Machine-learning estimates, not calculations

Crystal & Method & Remark & Result \\
\hline
Ir(001) bonded to ZrN(001) (rock salt type) & ML-predicted r2SCAN+rVV10 & this method has passed no lab check, and failed one on pairs that react & interfacial cleavage energy 4.1 J m⁻² \\
P4/mmm TiAl(101) on R-3m NaInSe2(10-14) & ML-predicted r2SCAN+rVV10 & this method failed a lab check: work of separation & work of separation (WoS) 1.4 J m⁻² \\